Neural-network predictions for known or invented materials (not calculations)

| Formula | Functional | Remark | Mass density (ρ) [g/cm^3] |
|---|---|---|---|
| melt-quenched amorphous Ag₁₆Al₄Se₄₈Te₃₂ | ML-r²SCAN+rVV10 | a learned potential made the glass | 5.72 |
| amorphous Si80P11Nb9 | ML-r2SCAN | a learned potential made the glass | 3.85 |
| melt-quenched amorphous Si₀.₆₆B₀.₂₆Al₀.₀₈O₁.₈₃ | ML-r²SCAN+rVV10 | a learned potential made the glass | 2.13 |
| amorphous Hf74Pb20H6 oxide | ML-r²SCAN+rVV10 | a learned potential made the glass | 9.02 |
| amorphous Ti71N29 | ML-r2SCAN | a learned potential made the glass | 4.73 |
| melt-quenched amorphous Nb₀.₃₄Si₀.₃₄La₀.₃₂O₂.₀₁ | ML-r²SCAN+rVV10 | a learned potential made the glass | 4.56 |
| a-Ni₃₈Si₂₄Ta₃₈ | ML-r2SCAN | a learned potential made the glass | 11.74 |
| amorphous Ag93Ti7 oxide | ML-r²SCAN+rVV10 | a learned potential made the glass | 7.52 |
| amorphous B68Ca22Al10 oxide | ML-r²SCAN+rVV10 | a learned potential made the glass | 2.44 |
| melt-quenched amorphous W₀.₅₁Ta₀.₄₉O₂.₇₅₅ | ML-r²SCAN+rVV10 | a learned potential made the glass | 6.20 |
| melt-quenched amorphous Al₀.₇₉Ge₀.₁₄Si₀.₀₇O₁.₆₀₅ | ML-r²SCAN+rVV10 | a learned potential made the glass | 3.41 |
| melt-quenched amorphous Ta₀.₅₈Lu₀.₄₂OxNy (N/(N+O) = 0.19) | ML-r²SCAN+rVV10 | a learned potential made the glass | 8.95 |
| melt-quenched amorphous Ge₆S₇₀Sb₂₄ | ML-r²SCAN+rVV10 | a learned potential made the glass | 3.43 |
| a-B₃₂Co₃₅P₅Pt₂₈ | ML-r2SCAN | a learned potential made the glass | 12.01 |
| amorphous Si39La32Hf29 oxide | ML-r²SCAN+rVV10 | a learned potential made the glass | 5.72 |
| melt-quenched amorphous Hf₀.₅₄Ti₀.₃₂Si₀.₁₄O₂ | ML-r²SCAN+rVV10 | a learned potential made the glass | 6.75 |